These calculated values have been blurred a little, so none is exact

compound	space group	case	functional	remark	result
monoclinic hafnium dioxide	P2_1/c	S_O–Si_Hf pair	approximate HSE	the host may rearrange around S_O–Si_Hf(+8); S_O–Si_Hf(+8) may not be converged; S_O–Si_Hf(+4) has rearranged away from the named sites; a level of S_O–Si_Hf may be missing	transition level above valence band (+8/+4) 0.85 eV
α-quartz silicon dioxide	P3_221	As_Si–Hf_Si pair	approximate HSE	-	binding energy (positive if they attract) (Fermi level at mid-gap) 0.15 eV
ordered Hf0.5Zr0.5O2	Pc	V_O–V_O pair, an ordered alloy	approximate HSE	-	transition level above valence band (+1/0) 4 eV
monoclinic ZrO2	P21/c	Al on Zr's site next to Cl on O's site	approximate HSE	the host may rearrange around Al_Zr–Cl_O(+4); the host may rearrange around Al_Zr(+1); the host may rearrange around Cl_O(+3)	binding energy (positive if they attract) (Fermi level at the host's own trapped hole's level) 2 eV
2H-WSe2	P63/mmc	Mo on W's site next to a vacancy of W	approximate HSE	-	transition level above valence band (0/-1) 0.15 eV
IGZO	P2/m	Hf_In–V_In pair, an ordered alloy	approximate HSE	Hf_In–v_In can rearrange into a lower defect	transition level below conduction band (-1/-2) 2.02 eV
zinc-blende boron nitride	-	interstitial He diffusion, q=0	approximate r²SCAN	-	migration barrier (in all three dimensions) 2.64 eV
β-silicon nitride	-	C_N–O_N pair	approximate HSE	-	binding energy (positive if they attract) (Fermi level at mid-gap) 0.89 eV
β-gallia	-	interstitial Na diffusion, q=+1	approximate HSE	-	migration barrier (along [0 1 0]) 0.68 eV
bixbyite In2O3	Ia-3	Ga on In's site next to Hf on In's site	approximate HSE	-	binding energy (positive if they attract) (Fermi level at mid-gap) -0.27 eV
gallium(III) phosphide	-	Mg_Ga–V_Ga pair	approximate HSE	Mg_Ga–v_Ga can rearrange into a lower defect; v_Ga can rearrange into a lower defect	binding energy (positive if they attract) (Mg_Ga(-1) + v_Ga(-2) → Mg_Ga–v_Ga(-3)) -0.31 eV
rhombohedral lanthanum aluminum oxide	-	interstitial C diffusion, q=-2	approximate r²SCAN	-	migration barrier (in all three dimensions) 2.23 eV
4H-silicon carbide	-	B_Si–Be_Si pair	approximate HSE	-	binding energy (positive if they attract) (Fermi level at the conduction band's bottom) -0.75 eV
hafnon (hafnium orthosilicate)	-	N_O–P_Si pair	approximate HSE	-	binding energy (positive if they attract) (N_O(-1) + P_Si(+1) → N_O–P_Si(0)) 1.12 eV
α-Al2O3	R-3c	C on Al's site next to Y on Al's site	approximate HSE	-	transition level above valence band (+1/0) 4.62 eV
aluminum nitride	-	B_Al–C_N pair	approximate HSE	-	binding energy (positive if they attract) (B_Al(+1) + C_N(+1) → B_Al–C_N(+2)) 2.15 eV